Surrogate-model predictions

formula & method & remark & separation work [J/m2] \\
\hline
I41/amd Sn(100) on P-3m1 Ba5Ta4O15(0001) & ML-estimated r²SCAN+rVV10 & this method failed a lab check: work of separation & 0.38 \\